Task: estimate the ML-DFT (r2SCAN) result for La4Ga17CuPt4 in P-6m2.
Answer: plasma frequency ωp 3.5 eV

Q: What does ML-DFT (r2SCAN) give for Ti6In7Pd6Pt3F in Cmme?
A: The plasma frequency ωp is 2.1 eV.

Task: estimate the ML-DFT (r2SCAN) result for Sc2AgZn6Ga in C2/m.
Answer: plasma frequency ωp 4.1 eV

Task: estimate the ML-DFT (r2SCAN) result for LaIrAs4Si2 in P4/mmm.
Answer: plasma frequency ωp 3.7 eV

Task: estimate the ML-DFT (r2SCAN) result for ZrLa2Pt in Cmcm.
Answer: plasma frequency ωp 2.9 eV

Q: What does ML-DFT (r2SCAN) give for BaYSc3 in Imma?
A: The plasma frequency ωp is 1.7 eV.

Q: What does ML-DFT (r2SCAN) give for HfNbSiC in Pmm2?
A: The plasma frequency ωp is 4.4 eV.

Task: estimate the ML-DFT (r2SCAN) result for TaNb14Ge in Cmmm.
Answer: plasma frequency ωp 4.8 eV

Task: estimate the ML-DFT (r2SCAN) result for Ca2LaAl in C2/m.
Answer: plasma frequency ωp 1.8 eV

Q: What does ML-DFT (r2SCAN) give for La2Ir2Ga in C2/c?
A: The plasma frequency ωp is 2.2 eV.

Task: estimate the ML-DFT (r2SCAN) result for Y3Sc12Al2Ni9Ru10 in R-3m.
Answer: plasma frequency ωp 2.5 eV

Task: estimate the ML-DFT (r2SCAN) result for Sc6Ga2Te3 in Cm.
Answer: plasma frequency ωp 1.5 eV

Task: estimate the ML-DFT (r2SCAN) result for Gd3AlTe in Pm-3m.
Answer: plasma frequency ωp 2.6 eV

Task: estimate the ML-DFT (r2SCAN) result for Ni4NbBi in C2/m.
Answer: plasma frequency ωp 3.2 eV

Q: What does ML-DFT (r2SCAN) give for Sc4Pt3Sn16 in Pcca?
A: The plasma frequency ωp is 2.8 eV.

Task: estimate the ML-DFT (r2SCAN) result for Ba9Sr6Sc18Zn27Cu10 in R-3m.
Answer: plasma frequency ωp 1.9 eV

Q: What does ML-DFT (r2SCAN) give for Ca3Bi2O7 in Cmc21?
A: The plasma frequency ωp is 1.9 eV.

Task: estimate the ML-DFT (r2SCAN) result for YMg5Pt6 in P2/m.
Answer: plasma frequency ωp 5.7 eV

Q: What does ML-DFT (r2SCAN) give for Pd3Hg in Cmmm?
A: The plasma frequency ωp is 5.4 eV.

Q: What does ML-DFT (r2SCAN) give for Co6Ni5Rh in Cmmm?
A: The plasma frequency ωp is 6.0 eV.

Task: estimate the ML-DFT (r2SCAN) result for SrNiCr4Se8 in F-43m.
Answer: plasma frequency ωp 0.9 eV

Q: What does ML-DFT (r2SCAN) give for ZrNiSb in I4mm?
A: The plasma frequency ωp is 3.8 eV.

Task: estimate the ML-r2SCAN+rVV10 result for Ca4La16Ge6Te8Rh3 in R-3m.
Answer: plasma frequency ωp 1.5 eV

Task: estimate the ML-DFT (r2SCAN) result for TaPd6Cu in C2/m.
Answer: plasma frequency ωp 3.6 eV

Q: What does ML-DFT (r2SCAN) give for Mg6Sc20In3Ga2Ag9 in R3?
A: The plasma frequency ωp is 1.6 eV.

Task: estimate the ML-DFT (r2SCAN) result for Hf3Ru4Zn in P4/mmm.
Answer: plasma frequency ωp 5.0 eV

Q: What does ML-DFT (r2SCAN) give for Ce2Ga9Cu4Ni9 in I-42m?
A: The plasma frequency ωp is 2.7 eV.

Task: estimate the ML-r2SCAN+rVV10 result for Zn3In10Bi5Pb6 in P-421m.
Answer: plasma frequency ωp 3.5 eV

Q: What does ML-DFT (r2SCAN) give for PtCu3Rh2 in Cmmm?
A: The plasma frequency ωp is 5.3 eV.

Q: What does ML-r2SCAN, from the Fermi surface give for CeNiPb in Pnma?
A: The mean plasma energy ħω_p is 1.8 eV.

Task: estimate the ML-DFT (r2SCAN) result for Hf6RuPb2 in P-62m.
Answer: plasma frequency ωp 3.4 eV

Task: estimate the ML-DFT (r2SCAN) result for MgNbPd6 in P4/mmm.
Answer: plasma frequency ωp 3.3 eV